Estimates for ideal, clean interfaces

* Pa-3 PtAs2(100) on Fm-3m GeTe(100): ML-r2SCAN+rVV10 ideal work of separation 1.43 J/m²
* orthorhombic LaAsTe(001) with a tetragonal PdHg(101) overlayer: ML-r2SCAN+rVV10 (remark: this method failed a lab check: work of separation) ideal work of separation 1.16 J/m²
* Mg(0001) bonded to Mo-terminated rhombohedral MoB2-type MoB2(0001): ML-r2SCAN+rVV10 (remark: this method has passed no lab check, and failed one on pairs that react) ideal work of separation 2.64 J/m²
* monoclinic MoO2(100) with a tetragonal Mo5Ge3(101) overlayer: ML-r2SCAN+rVV10 ideal work of separation 2.21 J/m²
* Al(111) bonded to rock salt-type HfN(001): ML-r2SCAN+rVV10 (remark: this method has passed no lab check, and failed one on pairs that react) ideal work of separation 2.06 J/m²
* Pt(111) bonded to B-terminated CuAl2-type Mo2B(001): ML-r2SCAN+rVV10 (remark: this method has passed no lab check, and failed one on pairs that react) ideal work of separation 4.65 J/m²
* P-62m TaN(11-20) on P4/mmm TiAlN2(001) [rock salt (100)]: ML-r2SCAN+rVV10 ideal work of separation 3.88 J/m²
* P4/mmm NbRu(101) on Fm-3m ZrN(100): ML-r2SCAN+rVV10 ideal work of separation 2.95 J/m²
* rock-salt ThGe(100) with a tetragonal Mo3B2(201) overlayer: ML-r2SCAN+rVV10 ideal work of separation 2.94 J/m²
* tetragonal SrMoO4(001) with an orthorhombic Rb2Se3(010) overlayer: ML-r2SCAN+rVV10 ideal work of separation 0.46 J/m²
* cubic ZrOS(110) with a cubic YB6(110) overlayer: ML-r2SCAN+rVV10 (remark: this method failed a lab check: work of separation) ideal work of separation 1.6 J/m²
* orthorhombic ZnAs(100) with a face-centered cubic Pd(111) overlayer: ML-r2SCAN+rVV10 (remark: this method failed a lab check: work of separation) ideal work of separation 2.54 J/m²
* inverse perovskite Ti3AlN(111) with a cubic LaMg(110) overlayer: ML-r2SCAN+rVV10 ideal work of separation 2.38 J/m²
* cubic TaN(100) with a tetragonal CrO2(100) overlayer: ML-r2SCAN+rVV10 ideal work of separation 2.79 J/m²
* rock-salt NbN(100) with a CsCl-type VTc(110) overlayer: ML-r2SCAN+rVV10 ideal work of separation 3.56 J/m²
* hexagonal YGa2(11-20) with a cubic Nb3Al2C(110) overlayer: ML-r2SCAN+rVV10 ideal work of separation 2.84 J/m²
* F-43m GaP(110) on Pmc21 AlInN2(100) [wurtzite (11-20)]: ML-r2SCAN+rVV10 ideal work of separation 1.13 J/m²
* P6/mmm NbB2(10-11) on Pm-3m ThTe(110): ML-r2SCAN+rVV10 ideal work of separation 2.11 J/m²
* tetragonal PbTiO3(210) with a hexagonal Cr2AlC(10-10) overlayer: ML-r2SCAN+rVV10 (remark: this method failed a lab check: work of separation) ideal work of separation 1.53 J/m²
* cubic perovskite KMgH3(110) with a trigonal BaZnO2(01-12) overlayer: ML-r2SCAN+rVV10 ideal work of separation 1.63 J/m²
* Cu3Au(111) on NbN(110) (rock salt structure): ML-r2SCAN+rVV10 (remark: this method has passed no lab check, and failed one on pairs that react) ideal work of separation 2.85 J/m²
* tetragonal LaCuOS(001) with a tetragonal MoSi2(001) overlayer: ML-r2SCAN+rVV10 (remark: this method failed a lab check: work of separation) ideal work of separation 2.04 J/m²
* hexagonal NiAs(10-11) with a body-centered cubic Nb(110) overlayer: ML-r2SCAN+rVV10 ideal work of separation 3.98 J/m²
* Im-3m Fe(110) on I4/mmm In(110): ML-r2SCAN+rVV10 ideal work of separation 2.44 J/m²
* cubic KMgF3(110) with a rhombohedral Sr2NBr(10-14) overlayer: ML-r2SCAN+rVV10 ideal work of separation 0.57 J/m²
* rhombohedral RbLaO2(10-14) with a half-Heusler TmNiSb(110) overlayer: ML-r2SCAN+rVV10 ideal work of separation 0.96 J/m²
* cubic Laves phase YRh2(111) with a cubic LaNi2(111) overlayer: ML-r2SCAN+rVV10 ideal work of separation 3.94 J/m²
* rhombohedral NaInSe2(10-14) with a tetragonal NbRu(111) overlayer: ML-r2SCAN+rVV10 (remark: this method failed a lab check: work of separation) ideal work of separation 2.14 J/m²
* P63/mmc Ti(10-10) on Fm-3m Cu(100): ML-r2SCAN+rVV10 ideal work of separation 4.06 J/m²
* tetragonal FeNi(001) with a monoclinic TaSb2(001) overlayer: ML-r2SCAN+rVV10 ideal work of separation 4.18 J/m²
* rhombohedral YOF(0001) with a cubic LaSn3(111) overlayer: ML-r2SCAN+rVV10 (remark: this method failed a lab check: work of separation) ideal work of separation 0.5 J/m²
* R-3m TlBiS2(0001) on P-421m AgYTe2(101): ML-r2SCAN+rVV10 ideal work of separation 0.45 J/m²